YScPt [P-62m], (10-11) surface; ML-DFT-r2SCAN; surface energy per unit area 1.30 J/m2